Predictions of a model fitted to DFT for real and hypothetical materials (not first-principles results):

Calculations on a (041) slab of intermetallic RhSn4 (Ccce) with ML-r2SCAN yield a work function of 4.30 eV.